Predictions of a model fitted to DFT for known or invented materials (not calculations):

Er3O4Cl (#63) by ML-r2SCAN => static permittivity 11.9
Zr3O3N2 (#36) by ML-r2SCAN => static permittivity 18.7
Ca2Mg(CO3)3 (#20) by ML-r2SCAN => static permittivity 8.2
K3CsCr2O8 (P-3m1) by ML-r2SCAN => static permittivity 8.2
LuCu3In2O6 (C2/m) by ML-r²SCAN+U and HSE06 => static permittivity 8.7
YLuPaBO7 (P4/mmm) by ML-r²SCAN and HSE06 => static permittivity 20.5
SrTi3ZnCo3O12 (C2/m) by ML-r²SCAN+U and PBEsol+U => static permittivity 35.8
Mg2Pb9Se4S8 (#205) by ML-r²SCAN and r²SCAN+rVV10 => static permittivity 51.5
SrPb4Se5 (#166) by ML-r²SCAN+rVV10 and HSE06 => static permittivity 79
cobalt trifluoride (CoF3) (#167) by ML-r2SCAN => static permittivity 7.7
ScGeNbO6 (#162) by ML-PBE0 => static permittivity 32.8
BiAuSc2O6 (Imma) by ML-r²SCAN and r²SCAN+rVV10 => static permittivity 26.3
Rb4ZrS4 (#137) by ML-r²SCAN and r²SCAN+rVV10 => static permittivity 6.27
Mg2Al2Se2O3 (#164) by ML-r²SCAN and r²SCAN+rVV10 => static permittivity 9.0
TlTa(PO4)2 (#12) by ML-r2SCAN => static permittivity 15.6
Be2SnGeP4 (#82) by ML-r²SCANh => static permittivity 10.8
Tl7Ge4Sb7Te14Se9 (#8) by ML-r²SCAN and r²SCAN+rVV10 => static permittivity 84
BaLa8CoSi6O26 (P3) by ML-r²SCAN+U and HSE06 => static permittivity 16.9
K6SeCl4 (P4/mnc) by ML-r²SCAN and r²SCAN+rVV10 => static permittivity 5.52
Ge2Se3S (#58) by ML-r²SCAN+rVV10 => static permittivity 7.8
HgMo2O4 (#227) by ML-r²SCAN+U, with HSE06's ε∞ => static permittivity 13.8
In6AlAs7 (#2) by ML-r²SCAN+rVV10 => static permittivity 14.8
Mn3TeS2 (#12) by ML-r²SCAN and r²SCAN+rVV10 => static permittivity 16.3
C14H12N2O3S (P-1) by ML-r2SCAN => static permittivity 4.14
Li3CuTe2 (#115) by ML-r²SCAN and r²SCAN+rVV10 => static permittivity 10.9
Sr3SiO5 (I4/mcm) by ML-r²SCAN0 => static permittivity 15.8
Tb(OH)2Nb (#11) by ML-r2SCAN => static permittivity 16.1
Sr6Hf2N6ClF (#225) by ML-r2SCAN => static permittivity 25.2
yttrium orthosilicate (Y2SiO5) (#15) by ML-r2SCAN => static permittivity 10.7
La2CuAlS5 (Cmc21) by ML-r2SCAN => static permittivity 18.7
Ge2B7P7 (#160) by ML-r2SCAN => static permittivity 9.9
HgAs2S4 (C2) by ML-r2SCAN => static permittivity 14.5